| crystal | space group | functional | R at λ = 650 nm [%] |
|---|---|---|---|
| cubic MgNi2Sn | Fm-3m | ML-r2SCAN | 39.7 |
| tetragonal LaPtAuAl2 | P4/nmm | ML-r2SCAN | 59.4 |
| tetragonal Y5AgCu4 | P4/mmm | ML-r2SCAN | 55.4 |
| rhombohedral LaNb3SiPt2 | R-3m | ML-r2SCAN | 55.4 |
| orthorhombic CrSi (chromium monosilicide) | Pnma | ML-r2SCAN | 50.3 |
| Eu2Pd3AuGa4 | P-4m2 | ML-r2SCAN | 70.6 |
| orthorhombic Mg3ZrRh2 | Amm2 | ML-r2SCAN | 54.6 |
| orthorhombic TiNi2Ga2 | Pmmn | ML-r2SCAN | 52.5 |
| cubic BaCaAgAu | F-43m | ML-r2SCAN | 36.5 |
| trigonal Cu6YZn2 | P-3m1 | ML-r2SCAN | 81.9 |
| monoclinic HfTi2SbP4 | P2/m | ML-r2SCAN | 49.6 |
| tetragonal V3TaCu4 | I4/mmm | ML-r2SCAN | 56.0 |
| cubic Ta6NiZn | Pm-3 | ML-r2SCAN | 65.5 |
| orthorhombic ScGaCoSi3Ge2 | Amm2 | ML-r2SCAN | 56.0 |
| Hf3Ti5Mn10Fe2 | C2/m | ML-r²SCAN+rVV10 | 55.8 |
| AlNi2SbP2 | P21/c | ML-r2SCAN | 53.3 |
| orthorhombic Nb2Ga3Te3 | Pmmm | ML-r2SCAN | 46.0 |
| orthorhombic CaPtSn2 | Cmcm | ML-r2SCAN | 50.4 |
| tetragonal Zr3ScCu6Ge2 | P42/mcm | ML-r2SCAN | 50.5 |
| SrIn10Co8Te | P4/mmm | ML-r2SCAN | 51.9 |
| orthorhombic Sr3Al4 | Immm | ML-r2SCAN | 53.1 |
| orthorhombic Sr2Au3Zn | Fmmm | ML-r2SCAN | 50.7 |
| hexagonal Nb5Pt3C | P63/mcm | ML-r2SCAN | 59.4 |
| orthorhombic Mg3Zn11 | Immm | ML-r2SCAN | 77.4 |